Neural-network predictions for materials that may not exist (not simulated directly):

Formula, Method, Remark, Formation energy [eV per atom]
amorphous LaOxNy (N/(N+O) = 0.3), ML-r2SCAN+rVV10, a learned potential made the glass, -2.87
amorphous P20Te46S34, ML-r2SCAN+rVV10, a learned potential made the glass, 0.03
amorphous Ge10Sb27Se63, ML-r2SCAN+rVV10, a learned potential made the glass, -0.19
amorphous Ge0.3Al0.27Ga0.25Zn0.18O1.56, ML-r2SCAN+rVV10, a learned potential made the glass, -2.16
amorphous Si0.39Ti0.38B0.12Mg0.11O1.83, ML-r2SCAN+rVV10, a learned potential made the glass, -3.03
amorphous Co13Mo64Ni13Si10, ML-DFT (r2SCAN), a learned potential made the glass, 0.13
amorphous As8Te92, ML-r2SCAN+rVV10, a learned potential made the glass, 0.14
amorphous Fe85Sr13W2, ML-DFT (r2SCAN), a learned potential made the glass, 0.22
amorphous Si53S22Se25, ML-r2SCAN+rVV10, a learned potential made the glass, -0.27
amorphous Y0.6Zr0.36Ta0.04OxNy (N/(N+O) = 0.5), ML-r2SCAN+rVV10, a learned potential made the glass, -2.68
amorphous Zn83Ga12Sn5 oxide, ML-r2SCAN+rVV10, a learned potential made the glass, -1.62
amorphous Sn0.5Zn0.26Ge0.15Pb0.09O1.65, ML-r2SCAN+rVV10, a learned potential made the glass, -1.71